## FeNi4Cu2Ga (space group P4/mmm)
ML-r²SCAN results
plasma frequency: 5.22 eV